Machine-learning estimates for possibly hypothetical materials (not simulated directly):

When a neutral Ce vacancy in RbNaCeS3 (space group I4/mcm) (Ce-rich) is calculated with ML-r2SCAN+rVV10, the energy of formation is 9.4 eV. We ran ML-r2SCAN meta-GGA on a neutral N vacancy in Sc3TaN4 (space group P3m1) (N-rich) and found that its energy of formation is 3.8 eV.